Estimated by a model fitted to DFT

Task: estimate the ML-predicted HSE06 result for the Fe_i-Mn_i pair in bixbyite In2O3 (Ia-3).
Answer: binding energy in the neutral charge state 0.52 eV

Q: What does ML-predicted HSE06 give for a vacancy of O next to interstitial C in monoclinic ZrO2 (P21/c)?
A: The binding energy at E_F = the conduction band's bottom is 1.23 eV.

Task: estimate the estimated HSE06 result for the first-neighbour pair formed by W substituting for Ga and a single P atom replacing N in wurtzite GaN.
Answer: equilibrium binding energy at the valence band's top 0.07 eV

Task: estimate the ML-predicted HSE06 result for interstitial Mn beside Be replacing a Ge atom in zinc-blende SiGe (an ordered alloy).
Answer: energy gain upon Be_Ge(-2) + Mn_i(+2) → Be_Ge–Mn_i(0) 1.72 eV

Task: estimate the surrogate HSE06 result for copper at a hafnium site paired with a La_Hf substitution in HfZrO4 (Pc) (an ordered alloy).
Answer: binding energy (positive if they attract) (Cu_Hf(+1) + La_Hf(0) → Cu_Hf–La_Hf(+1)) 1.24 eV

Task: estimate the ML-predicted HSE06 result for a Fe interstitial next to a Fe interstitial in rutile GeO2.
Answer: complex binding energy, Fe_i(+1) + Fe_i(+1) → Fe_i–Fe_i(+2) 0.24 eV

Q: What does surrogate HSE06 give for S on O's site next to Sb on In's site in InGaZnO4 (P2/m) (an ordered alloy)?
A: The binding energy when E_F lies at the conduction band's bottom is -0.07 eV.

Q: What does ML-predicted HSE06 give for Si on the Y sublattice adjacent to one Fe atom in an interstitial position in bixbyite Y2O3?
A: The charge-neutral pair binding energy is 1.24 eV.

Task: estimate the surrogate HSE06 result for B on Hf's site next to Fe on Hf's site in HfO2 (Pca21).
Answer: pair binding energy at total charge 0 0.66 eV

Q: What does estimated HSE06 give for a Sb_Ga substitution beside P at an O site in β-Ga2O3?
A: The pair binding energy (P_O(-1) + Sb_Ga(+2) → P_O–Sb_Ga(+1)) is 1.56 eV.

Q: What does ML-HSE06 give for the C_F-Li_Ca pair in fluorite CaF2?
A: The energy gain upon C_F(+1) + Li_Ca(-1) → C_F–Li_Ca(0) is 1.58 eV.

Task: estimate the ML-HSE06 result for P on Si's site next to Te on Si's site in 4H-SiC (P63mc).
Answer: binding energy with pair and constituents neutral 0.4 eV